Formula  Space group  Method  ΔEf [eV atom⁻¹]
ZrTa2O7  C2/m  ML-r2SCAN+rVV10  -3.28